## NbV3O8 (#8), Nb–V antisite pair, charge: 0
ML-r2SCAN+U results
close anti-site pair energy: -0.29 eV